In place of calculations or measurements, all entries below give a machine-learned model's estimate of what the named method would yield. Some random noise has been added.

With exchange and correlation described by ML-estimated r2SCAN, the segregation energy (energy change on moving the dopant from inside the semiconductor to its most stable interface site) for C occupying one Ge site at the junction of YIr$_{2}$ (relaxed from COD 2310885) and Ge(110) (remark: an idealized interface) is -0.1 eV.
For tetragonal zirconia-type HfO$_{2}$(101) covered first with 5.4e14 atoms/cm² of S and then with Cr(110) (remark: not checked against measurements), we find the ML-estimated r2SCAN work of separation (relaxed, with the impurity staying on whichever surface gives the lower energy) to be 0.2 J/m².
Within the ML-estimated r2SCAN approximation, the relaxed work of adhesion for La$_{2}$SiO$_{5}$(100) covered first with F at a coverage of 0.44 ML and then with Cu(111) (remark: not checked against measurements) takes the value 0.7 J/m².
For reference, the ML-estimated HSE06 binding energy of the complex (positive means attraction) for neutral defects for Ga-site Si complexed with In-site Be in CuAu-type InGaAs2 (an ordered alloy) is 0.9 eV.
Within the ML-estimated r2SCAN approximation, the segregation energy (final minus initial energy as the dopant leaves the semiconductor interior for the best interface site) for one Hf atom in an interstitial position at an interface site in the SnO$_{2}$/Si(001) stack (remark: an idealized interface; a learned potential made the glass) takes the value about -6.26 eV.
ML-estimated HSE06 puts the pair binding energy (neutral defects, positive means attraction) for Mo on Si's site next to Ni on Si's site in diamond cubic Si (Fd-3m) at 0.8 eV.
Modelling Ag at a substitutional site paired with Ni at an interstitial site in germanium with ML-estimated HSE06, one finds that the binding energy (positive if they attract) (between neutral defects) is 0.9 eV.
Using ML-estimated r2SCAN, we find that the segregation energy (negative when the best interface site is more stable than a site inside the semiconductor) for an interstitial S atom at the interface of ErBi on Si(111) (remark: an idealized interface) is -3.6 eV.
In the ML-estimated HSE06 description of a defect pair of a Ni-for-Sc substitution and Pt at an interstitial site (Ni_Sc–Pt_i) in cubic Sc2O3, the complex binding energy (neutral defects, positive means attraction) is 2.6 eV.
With ML-estimated r2SCAN, the dopant segregation energy for Se on the Si sublattice placed at the Pt$_{3}$In (relaxed from COD 9009698)-on-Si(110) interface (remark: an idealized interface) is -1.5 eV.
The ML-estimated HSE06 value of the incremental binding energy (separate cluster and interstitial minus the combined complex, all neutral) for the vacancy-dopant cluster S3V in diamond cubic Si (Fd-3m) after capturing a single Sc interstitial is 2.9 eV.
Result for the vacancy-dopant cluster Se2BV in germanium (Ge), ML-estimated HSE06 level, vacancy-dopant cluster binding energy (amount by which the neutral cluster lies below all its isolated neutral parts): about 4.59 eV.
Method: ML-estimated r2SCAN; property: bulk-to-interface segregation energy; structure: a single C atom replacing Si at the buried interface of Au-covered Si(111) (remark: an idealized interface); value: -0.3 eV.
Going by ML-estimated r2SCAN, the segregation energy (negative when the best interface site is more stable than a site inside the semiconductor) for interstitial W at the interface of Ge(001) with an overlayer of Pt$_{2}$Ge (remark: an idealized interface) should be about -2.8 eV.
The predicted pair binding energy for neutral pair from neutral constituents (isolated defects minus complex) for Pd on Si's site next to Zr on Si's site in diamond cubic Si (Fd-3m), using ML-estimated HSE06, is about 1.6 eV.
Going by ML-estimated HSE06, the binding energy of the complex for neutral pair from neutral constituents (energy cost of separating the pair) for an indium substitutional on aluminum neighboring interstitial cobalt in alpha-Al<sub>2</sub>O<sub>3</sub> should be 0.68 eV.
The ML-estimated HSE06 data give the association energy for neutral defects (energy cost of separating the pair) for an Al_Ge-Te_Ge pair in Ge as 1.9 eV.
We consider a vacancy of In next to vanadium on Ga's site in CuAu-I ordered InGaAs2 (P-4m2, an ordered alloy), for which the ML-estimated HSE06 pair binding energy (positive means attraction) for neutral pair from neutral constituents is 1.18 eV.
